ZnO(11$\bar{2}$0) with a NaHoS$_{2}$(10$\bar{1}$4) overlayer / ML-r2SCAN+rVV10 with HSE06 band edges (remark: 4f levels left out) / conduction-band offset (film minus the substrate): 1.45 eV
Cs$_{4}$LiZn$_{3}$H$_{11}$ (space group Cm) / ML-r2SCAN + SOC / conduction-band spin-splitting coefficient α: 0.1041 eV Å
ZnZrN$_{2}$ (space group Ccc2) / ML-r2SCAN shifted to the HSE06 gap / RI at 589 nm: 2.76
Th2Ni7 (space group R-3m) / ML-r2SCAN / interband imaginary permittivity ε″ at 0.5 eV: 86